Learned estimates of DFT results for known or invented materials (not simulated directly).

ML-r2SCAN+rVV10 with HSE06 band edges run on ordered BaSe0.8S0.2 (Immm), K dopant on a Ba site (K_Ba), optimal growth conditions for forming the defect (remark: further charges may be stable) finished: defect formation energy E^f for a mid-gap Fermi level = -0.1 eV
ML-r2SCAN+U run on BeMo2O4(100) surface (Pnma), from the bulk band edges finished: ionization energy = 4.7 eV